However they are worded, all statements below give machine-learned estimates of the named method's results, not calculations or measurements. Some random noise has been added.

Q: What is the ML-predicted r2SCAN relaxed work of adhesion for a film of K(110) on LaB6(111) (calcium hexaboride structure) with 9.4e14 H atoms per square centimetre at the interface (remark: not checked against measurements)? A: 0.93 J/m².
When corundum-type Al2O3(11-20) covered first with O at a dose of 9.8e14 cm^-2 and then with Ni(001) (remark: this method failed a lab check: a work of adhesion's change between two substrates) is treated with ML-predicted r2SCAN+rVV10, the relaxed film-substrate work of separation is 2.07 J/m².
Estimated defect-pair binding energy (all species neutral, positive for attraction) for Cl substituting for Se next to a single Zr interstitial in WSe2 (P63/mmc) (ML-predicted HSE06): -0.16 eV.
For reference, the ML-predicted HSE06 neutral binding energy (referenced to the two isolated neutral defects, positive if pairing is favoured) for Ru at an interstitial site and an interstitial Au atom in adjacent positions in the Si (Fd-3m) lattice is 0.8 eV.
